Estimates, from a fitted model

Columns: ML-estimated fundamental band gap [electron volts]; ML-estimated Debye characteristic temperature [K]; ML-estimated indentation hardness [GPa]
KSr<sub>2</sub>Nb<sub>3</sub>O<sub>10</sub>, 3.36, 440, 6.5
tetragonal Ba<sub>4</sub>LiGa<sub>5</sub>Se<sub>11.52</sub>S<sub>0.48</sub> [P-42<sub>1</sub>c], 2.64, 210, 2.53
Ge<sub>0.3</sub>Si<sub>2.7</sub>N<sub>4</sub>, 5.15, 920, 25.5
Zn<sub>3</sub>As<sub>1.13</sub>P<sub>0.87</sub>, 0.99, 290, 3.24
As0.8P0.2, 0.36, 240, 2.54
Ga2BS [I-42d], 2.06, 410, 5.5
Te5OsO12, 2.01, 270, 4.55
Fe<sub>0.95</sub>K<sub>0.05</sub>Se, 0.70, 200, 1.78
YSi<sub>0.6</sub>Ge<sub>0.4</sub>Te<sub>3</sub>, 0.92, 190, 2.14
CsTa4N7, 1.59, 350, 12.2
EuS<sub>0.02</sub>Se<sub>0.98</sub>, 2.16, 230, 1.96
Si3Sb8Se3O15, 2.78, 270, 3.20
KI<sub>0.29</sub>Br<sub>0.71</sub>, 6.40, 150, 0.078
Zr0.1Ti0.9S3, 1.07, 330, 3.10
Ga<sub>4</sub>Se<sub>3</sub>, 1.37, 250, 2.26
Ag2FeSnSSe3, 1.14, 180, 1.65